Values estimated by a neural network for known or invented materials:

crystal	symmetry	method	result
(110) Na2Cu2TeO6 surface	C2/m, #12	ML-r²SCAN	predicted Eg(surface) 1.10 eV
BaBiZnTe3	P4/nnc, #126	ML-r²SCAN+rVV10	predicted V(∂Eg^dir/∂V) 0.44 eV